Q: What does ML-hybrid DFT (HSE06) give for TlNaO (I4/mmm)?
A: The ion-clamped dielectric constant is 5.3.